* orthorhombic RhCo3HfB3 (Pmmm): ML-r²SCAN DOS at the Fermi level (SOC included) 0.405 per eV per atom